README: all listed values are machine-learned estimates of what the stated method would give and should not be cited as calculations or measurements. Some random noise has been added.

The ML-estimated HSE06 data give the neutral-pair binding energy for the first-neighbour pair formed by substitutional Si on the P site and a single W atom replacing Ga in GaP (F-43m) as 0.4 eV.
The table lists the ML-estimated HSE06 binding energy (drop in energy from two distant neutral defects to one neutral pair) for a defect pair in monoclinic HfO2 with La at a site normally held by Hf next to a single vanadium atom replacing Hf as about 5.3 eV.
For the 1NN complex of an extra Zr atom between lattice sites with the Na_i defect in SiGe, ordered as zinc blende (the real alloy is random), the neutral binding energy (referenced to the two isolated neutral defects, positive if pairing is favoured) at the ML-estimated HSE06 level of theory is about 0.8 eV.
For the Ta interstitial as a nearest neighbour of the Li_B substitutional defect in cubic BN (remark: all defects neutral), we find the ML-estimated HSE06 pair binding energy to be 9.8 eV.
The table lists the ML-estimated r2SCAN relaxed film-substrate work of separation for the Au(001)-on-rock salt-type TaC(001) interface carrying Ti at 0.56 monolayer coverage (remark: not checked against measurements) as 2.1 J/m².
The ML-estimated HSE06 prediction for the binding energy (drop in energy from two distant neutral defects to one neutral pair) of La on the Si sublattice adjacent to interstitial Cu in SiGe, ordered as zinc blende (the real alloy is random) is 2.5 eV.
